{"formula": "La2ScSi2", "sg": "Immm", "xc": "ML-DFT (r2SCAN)", "calculated density [g/cm³]": 4.84}
{"formula": "Mg2Pd3O8", "sg": "R-3m", "xc": "ML-r²SCAN shifted to the HSE06 gap", "index of refraction at 589 nm": 2.61}
{"formula": "lanthanum scandate", "sg": "C2/m", "xc": "ML-DFT (r2SCAN)", "phonon zero-point energy E_ZP [meV atom⁻¹]": 59.0}
{"formula": "Mo4Ir2O", "sg": "Fd-3m", "xc": "ML-DFT (r2SCAN)", "electronic DOS at the Fermi energy [per eV per atom]": 0.653}